Estimates, from a fitted model

ML-estimated shear modulus μ [gigapascals]
Fe₄Ca₃O₉ | 61
Rh₂NdB₂C | 61
Ni₃Sr₃Sb₂P | 32
RhBr3 | 13
Mn₂TaN | 130
AlHf₄N₃ | 120
SrH₃Os | 44
RbV0.03F0.97 | 12